Calculated results with some random noise added

We ran approximate DFT-HSE06 on As on Si's site next to As on Si's site in alpha-quartz SiO2 (P3221) (remark: the host may rearrange around As_Si–As_Si(0)) and found that its E$_{b}$ (energy cost of separating the pair) for E$_{F}$ at midgap is 0.95 eV.
We ran approximate DFT-HSE06 on the Li$_{\mathrm{i}}$–Al$_{\mathrm{Hf}}$ center in monoclinic hafnium oxide and found that its E$_{b}$ (energy cost of separating the pair) for neutral pair from neutral constituents is 5.92 eV.
When the C$_{\mathrm{O}}$–Al$_{\mathrm{Zr}}$ center in ordered Hf$_{0.5}$Zr$_{0.5}$O$_{2}$ (Pc) (atomically ordered alloy) is calculated with approximate DFT-HSE06, the E$_{b}$ (energy cost of separating the pair) for neutral pair from neutral constituents is 3.05 eV.
We ran approximate DFT-HSE06 on Ca on Al's site next to Ga on Al's site in alpha-Al2O3 (R-3c) and found that its E$_{b}$ (energy cost of separating the pair) for (Ca$_{\mathrm{Al}}$–Ga$_{\mathrm{Al}}$)$^{×}$ from Ca$_{\mathrm{Al}}^{×}$ + Ga$_{\mathrm{Al}}^{×}$ is -0.15 eV.
We ran approximate DFT-HSE06 on the Ge$_{\mathrm{Ga}}$–As$_{\mathrm{N}}$ center in gallium nitride and found that its E$_{b}$ (energy cost of separating the pair) for neutral pair from neutral constituents is -0.01 eV.
We ran approximate DFT-HSE06 on the Pt$_{\mathrm{Si}}$–Ge$_{\mathrm{Si}}$ center in silicon and found that its E$_{b}$ (energy cost of separating the pair) for (Ge$_{\mathrm{Si}}$–Pt$_{\mathrm{Si}}$)$^{×}$ from Ge$_{\mathrm{Si}}^{×}$ + Pt$_{\mathrm{Si}}^{×}$ is -0.22 eV.
We ran approximate DFT-HSE06 on the Nb$_{\mathrm{Zr}}$–C$_{\mathrm{O}}$ center in m-zirconia and found that its E$_{b}$ (energy cost of separating the pair) for (C$_{\mathrm{O}}$–Nb$_{\mathrm{Zr}}$)′ from C$_{\mathrm{O}}$′′ + Nb$_{\mathrm{Zr}}^{•}$ is 1.81 eV.
We ran approximate DFT-HSE06 on Si on Ga's site next to interstitial O in InGaZnO4 (P2/m) (an ordered alloy) and found that its E$_{b}$ (energy cost of separating the pair) for neutral pair from neutral constituents is -0.13 eV.